Rough figures, taken from calculations and perturbed at random

With approximate HSE06, we obtain for the N_O–Sr_Hf center in o-hafnium dioxide [Pca2_1, orthorhombic] (remark: the host may rearrange around N_O–Sr_Hf(+3)) a binding energy of the complex ((N_O-Sr_Hf)^{+3} formed from N_O^{+3} + Sr_Hf^{0}, energy cost of separating the pair) of 2.05 eV. Calculations on Zn on Si's site next to Zn on Si's site in diamond cubic Si [Fd-3m] with approximate HSE06 yield a binding energy of the complex ((Zn_Si-Zn_Si)^{-1} formed from Zn_Si^{-1} + Zn_Si^{0}, energy cost of separating the pair) of 2.25 eV.